Estimates, from a fitted model

Each compound, then its ML-estimated Debye temperature [K]
As2Pd3: 220
Zr$_{6}$CN$_{4}$: 560
HfTa$_{10}$Ge$_{8}$ (hafnium tantalum germanide): 350
Nb$_{17}$Si$_{31}$ (niobium silicide): 680
Tc$_{2}$P$_{5}$ (technetium phosphide): 650
NdCoB2: 440
HfTiGe (hafnium titanium germanide): 350
CeIr: 160
Re$_{2}$LaSiC: 330
BeTiPt2Sb2: 280
Ir$_{0.9}$Pt$_{0.1}$Te$_{2}$ (iridium platinum telluride): 200
S2Pd3B: 230
intermetallic SnRu: 300
Fe$_{3}$Si$_{2}$Te$_{6}$: 180
Yb7Ni3 [P63mc]: 160
NaNi$_{2}$Se$_{2}$ [I4/mmm, tetragonal]: 230